Neural-network predictions for possibly hypothetical materials (not calculations):

With ML-r²SCAN, we obtain for the (2 0 -1) surface plane of CaYHf8C3N7 in P2/m a vacuum work function of 2.18 eV.

Calculations on InIr4Rh10W2 in P422 with ML-r²SCAN yield a modulus of elasticity in shear of 157 GPa.

With ML-r²SCAN+rVV10, we obtain for the (2 1 1) surface plane of Sr2PdGeO6 in Fm-3m a valence band maximum below the vacuum level of 6.06 eV.

With ML-r²SCAN with HSE06 band edges, we obtain for MnPt3 on GaAs (001) (remark: this method failed a lab check) an Ec − EF at the interface of 0.67 eV.

With ML-HSE, we obtain for a Ho dopant on a Cu site in tetragonal Cu₂MgSiTe₄ in I4̄2m, no. 121 (remark: further charges may be stable; 4f levels left out) an ε(+/0) − Ev of 0.87 eV.

Calculations on the (0 1 1) surface plane of Pr7C3I10 in P-1 with ML-r²SCAN+rVV10 yield a surface energy of 0.26 J/m².

With ML-HSE06+D3, we obtain for SnBi4Te7 in P-3m1 an estimated band gap of 0.61 eV.

Calculations on Sc4AlGe7 in I-4m2 with ML-r²SCAN yield a compression modulus of 87 GPa.

Calculations on ScTaCo6 in Fm-3m with ML-r²SCAN yield an ωp of 3.83 eV.

Calculations on Fe4NbC5 in R-3m with ML-r²SCAN yield a compression modulus of 245 GPa.

With ML-r²SCAN, we obtain for the (2 0 1) surface plane of Sc4IrPt5 in C2/m a vacuum work function of 3.93 eV.

Calculations on the point defect Tl_Tb in TlTbZnTe3 in Cmcm (in the growth that favours it most) with ML-r²SCAN+rVV10 with HSE06 band edges (remark: further charges may be stable) yield a formation energy for EF in the middle of the band gap of 0.00 eV.

With ML-r²SCAN+rVV10, we obtain for amorphous N42Hf35Si23 oxynitride with 84% N (remark: a learned potential made the glass) a material density of 6.23 g/cm³.

With ML-r²SCAN+rVV10 with HSE06 band edges, we obtain for the point defect V_In in InGa3Se5 in R3c (in the growth that favours it most) (remark: further charges may be stable) a formation energy for EF in the middle of the band gap of 0.08 eV.

Calculations on a SrSe (100)/Ge (110) stack, coincidence cell 3 with ML-r²SCAN+rVV10 with HSE06 band edges yield a valence band step from Ge to SrSe of -1.71 eV.

With ML-r²SCAN, we obtain for glassy Al14Cu67Ta19 (remark: a learned potential made the glass) an energy of formation from the elements of 0.03 eV per atom.